ML-r2SCAN meta-GGA predicts that tetragonal strontium cobalt palladium phosphide (SrCoPdP2) in I-4m2, no. 119 has a plasma frequency of 3.68 eV.
ML-r2SCAN+rVV10 predicts that Ni as a dilute alloying solute in hexagonal C in P63/mmc, no. 194 has a heat of solution from its element of 5.54 eV.
ML-r2SCAN+U predicts that rhombohedral potassium yttrium molybdenum oxide (K4Y3MoO8) in R-3m, no. 166 has a hole mass of 4.5 m_e.
ML-r2SCAN+rVV10 predicts that monolayer SnO in contact with 1T-TaSe2 has a unrelaxed work of separation of 0.24 J/m².
ML-HSE06 hybrid DFT gives monoclinic intermetallic Ba2AuIn in P21/m, no. 11 a predicted band gap of 0.00 eV.
ML-r2SCAN meta-GGA gives orthorhombic strontium gallium silicide (Sr4GaSi3) in Pmm2, no. 25 a shear modulus of 32.7 GPa.
ML-HSE06 hybrid DFT gives monoclinic Ba2GeTe2Se2 in P21/m, no. 11 an electronic permittivity of 6.11.
ML-r2SCAN meta-GGA predicts that the (112) surface of ScCu2Au2 in I4/mmm has a surface energy of 1.31 J/m².